Note: every value here is a machine-learned estimate of the named method's result; none was calculated or measured. Some random noise has been added.

For a system consisting of one Ga atom in place of a host Ge atom at the interface of a-AlLaO3 on Ge(001) (remark: an idealized interface; a learned potential made the glass), the estimated r2SCAN meta-GGA interface segregation energy is -0.65 eV.
Note that the estimated HSE06 hybrid DFT cumulative binding energy for a vacant site bordered by two P and two Zn in substitutional positions in Ge (remark: all defects neutral) is 4.82 eV.
Entry for the Pd(001)/Sr-terminated SrHfO3(101) interface with Cl at 1 monolayer coverage (remark: this method failed a lab check: a work of adhesion's change between two substrates): estimated r2SCAN+rVV10 work of separation (relaxed, with the impurity staying on whichever surface gives the lower energy) = 1.1 J/m².
For the segregation energy (energy change on moving the dopant from inside the semiconductor to its most stable interface site) of the B interstitial at an interface site in the Pd2Ga (relaxed from COD 8102983)/Si(110) stack (remark: an idealized interface), estimated r2SCAN meta-GGA yields -2.9 eV.
Method: estimated HSE06 hybrid DFT; property: binding energy E$_b$ for neutral pair from neutral constituents (energy released on pairing); structure: the complex formed by Bi at the In position and Co at the In position in indium phosphide; value: about 0.8 eV.
The estimated HSE06 hybrid DFT E_bind (neutral defects, positive if bound) for an interstitial hafnium atom next to substitutional hydrogen on the silicon site in zinc-blende SiGe (long-range-ordered alloy) is 2.5 eV.
Within the estimated r2SCAN meta-GGA approximation, the best-site segregation energy (interface minus semiconductor interior) for an interface between V3Si and Si(110) containing an extra Co atom between lattice sites (remark: an idealized interface) takes the value about -2.4 eV.
Evaluating the interface segregation energy for Zr at an interstitial site at the interface between Ga and SiGe(001) (remark: an idealized interface) with estimated r2SCAN meta-GGA gives -1.9 eV.
The predicted film-substrate work of separation (including relaxation, with the impurity remaining on the surface where it is more stable) for a layer of Zn(0001) on a substrate of AlF3(11-20) with H at a dose of 1.2e15 cm^-2 sandwiched between them (remark: not checked against measurements), using estimated r2SCAN meta-GGA, is 0.06 J/m².
The estimated HSE06 hybrid DFT data give the Eb for neutral defects (positive = bound) for the complex formed by chlorine in an interstitial position and a single vacancy in diamond-cubic germanium (No. 227) as 2.2 eV.
Estimated r2SCAN meta-GGA puts the segregation energy per dopant atom for an extra Cr atom between lattice sites located at the Ge(001)/YB2 boundary (remark: an idealized interface) at about -2.61 eV.
The short answer is that the estimated r2SCAN meta-GGA interfacial segregation energy for the Ir/Si(001) heterointerface hosting substitutional Bi (remark: an idealized interface) is about -1.3 eV.
